Estimates, from a fitted model

# ML-estimated elastic constant C44 [GPa]; ML-estimated melting temperature T_m [kelvin]; ML-estimated bulk modulus K [GPa]
La3Co28.9Ni0.1Si4B10 is 101 1651 190
W5SiC2 is 142 2572 330
ZnNi4 is 111 1402 170
Cu0.97Au0.03 is 75 1296 140
Rb2MoBr6 is 8.3 815 14
selenium hexafluoride is 2.46 154 6.9
Nb0.7Mo0.3 [Im-3m, cubic] is 38.3 2441 200
LiNiF3 is 44.7 1261 80
InNiTm4 is 32.7 1272 62
arsenic monoxide is 12.2 645 16
O5Pb is 16.4 598 35
CrGaAu is 43.9 1172 110
Rb2TbAgCl6 is 7.0 901 25
TaPb is 53 1573 110
ScBr3 is 6.5 1009 15
Ag0.98Ir0.02 is 46.0 1219 110
Nb2.4Mn0.6 is 33.8 1973 190
Ir0.03Pt0.97 is 81 1947 290
Ca3Ti2 is 18.2 1059 32